Ni12TaW3 (P4/mmm) | ML-r²SCAN | cohesive energy with spin-orbit coupling: 5.31 eV/atom
WCa2O5 (C2/c) | ML-r²SCAN | strongest infrared line: 434 cm-1
LiAg2SbSeS3 (Pc) | ML-r²SCAN | largest shear d: 16.9 pC/N
Mo2WSi6 (C222) | ML-r²SCAN | reflectance (450 nm): 52.8 %